Rough figures, taken from calculations and perturbed at random

approximate HSE06 run on zinc-blende InP, nearest-neighbour pair of a single Si atom replacing In and O occupying one P site finished: transition level above valence band (+2/0) = 0.78 eV
approximate HSE06 run on rhombohedral LaAlO3, nearest-neighbour configuration of F at a site normally held by O and the F_O substitutional defect finished: binding energy with the Fermi level at the valence band's top = -0.15 eV
approximate HSE06 run on silicon, Al_Si-H_i complex finished: binding energy with the Fermi level at the valence band's top = 1.39 eV
approximate HSE06 run on c-BN, C_B-C_B pair (remark: some electrons of C_B–C_B(-4) may be the host's own; C_B–C_B(-4) may not be converged) finished: 0/-4 charge-state transition energy above the VBM = 5.15 eV